To the reader: each result here is what a machine-learned model estimates the named functional would give, not a calculation or measurement. Some random noise has been added.

If ML-estimated r2SCAN+rVV10 is used for the CuZn(110)/N-ended tungsten carbide-type TaN(0001) stack with B impurities at 1.3e15 cm⁻² between the layers (remark: this method has passed no lab check, and failed one on pairs that react), the resulting relaxed separation work (lower of the values for leaving the impurity on the film or on the substrate) is 2.41 J/m2.
Within ML-estimated r2SCAN+rVV10, the relaxed film-substrate work of separation for Mo(110) on V-ended V3Si(001) (A15 structure) with 1.1e15 O atoms per square centimetre where the two meet (remark: this method has passed no lab check, and failed one on pairs that react) comes to about 2.5 J/m2.
We consider the NiAl(110)/molybdenum disilicide-type MoSi2(001) interface with 11.4 atoms/nm² of H (remark: this method has passed no lab check, and failed one on pairs that react), for which the ML-estimated r2SCAN+rVV10 relaxed work of separation is 1.9 J/m².
[ML-estimated r2SCAN] The interfacial work of separation for Co(0001) in contact with Ta2O5(100) (B-type pentoxide structure) across an interface containing an amount of S equivalent to 0.40 ML (remark: not checked against measurements) is 0.11 J/m².
